RuAl(110)–TiO2-ended BaTiO₃(001) interface / ML-r2SCAN+rVV10 (remark: this method failed a lab check) / work of separation W_sep: 1.97 J m⁻²
Au(001)–YPO₄(100) interface / ML-r2SCAN+rVV10 (remark: this method failed a lab check) / work of separation W_sep: 0.65 J m⁻²
Li(110)–YF₃(111) interface / ML-r2SCAN+rVV10 (remark: this method failed a lab check) / work of separation W_sep: 0.80 J m⁻²
AgMg(110)–LaInO₃(010) interface / ML-r2SCAN+rVV10 (remark: this method failed a lab check) / work of separation W_sep: 2.34 J m⁻²
Sn(100)–Sc-ended ScB₂(0001) interface / ML-r2SCAN+rVV10 (remark: this method failed a lab check) / work of separation W_sep: 2.71 J m⁻²
Pt(111)–VSi₂(112̄1) interface / ML-r2SCAN+rVV10 (remark: this method failed a lab check) / work of separation W_sep: 4.55 J m⁻²
Rh(111) on B-ended W2B(001) (CuAl2 structure) / ML-r2SCAN+rVV10 (remark: this method failed a lab check) / work of separation W_sep: 5.01 J m⁻²
Li(110)–NiGe(111) interface / ML-r2SCAN+rVV10 (remark: this method failed a lab check) / work of separation W_sep: 2.16 J m⁻²
CuZn(110)–KBr(001) interface / ML-r2SCAN+rVV10 (remark: this method failed a lab check) / work of separation W_sep: 0.31 J m⁻²
Re(0001)–HfSi₂(101) interface / ML-r2SCAN+rVV10 (remark: this method failed a lab check) / work of separation W_sep: 4.05 J m⁻²
Na(110) on TiO2-ended BaTiO3(001) (cubic perovskite structure) / ML-r2SCAN+rVV10 (remark: this method failed a lab check) / work of separation W_sep: 1.44 J m⁻²
K(110)–α-cristobalite-structured SiO₂(111) interface / ML-r2SCAN+rVV10 (remark: this method failed a lab check) / work of separation W_sep: 0.94 J m⁻²
NiAl(110)–VSi₂(112̄1) interface / ML-r2SCAN+rVV10 (remark: this method failed a lab check) / work of separation W_sep: 3.03 J m⁻²
Zn(0001)–HfC(001) interface / ML-r2SCAN+rVV10 (remark: this method failed a lab check) / work of separation W_sep: 1.65 J m⁻²
Cu(111) on VN(110) (rock salt structure) / ML-r2SCAN+rVV10 (remark: this method failed a lab check) / work of separation W_sep: 2.84 J m⁻²
W(110)–MgO(110) interface / ML-r2SCAN+rVV10 (remark: this method failed a lab check) / work of separation W_sep: 2.25 J m⁻²
Sn(100)–GaPO₄(011̄2) interface / ML-r2SCAN+rVV10 (remark: this method failed a lab check) / work of separation W_sep: 0.50 J m⁻²
RuAl(110)–Ta-ended tungsten carbide-structured TaN(0001) interface / ML-r2SCAN+rVV10 (remark: this method failed a lab check) / work of separation W_sep: 5.55 J m⁻²
Re(0001)–polar orthorhombic hafnia-structured HfO₂(210) interface / ML-r2SCAN+rVV10 (remark: this method failed a lab check) / work of separation W_sep: 1.58 J m⁻²
CuZn(110)–MoC(101̄1) interface / ML-r2SCAN+rVV10 (remark: this method failed a lab check) / work of separation W_sep: 2.96 J m⁻²
AgMg(110)–Ta₂C(011̄2) interface / ML-r2SCAN+rVV10 (remark: this method failed a lab check) / work of separation W_sep: 2.60 J m⁻²
Ce(001) on AlN(11−20) (wurtzite structure) / ML-r2SCAN+rVV10 (remark: this method failed a lab check) / work of separation W_sep: 2.17 J m⁻²
Al(111) on HfC(001) (rock salt structure) / ML-r2SCAN+rVV10 (remark: this method failed a lab check) / work of separation W_sep: 2.07 J m⁻²
CuZn(110) on NaF(110) (rock salt structure) / ML-r2SCAN+rVV10 (remark: this method failed a lab check) / work of separation W_sep: 0.55 J m⁻²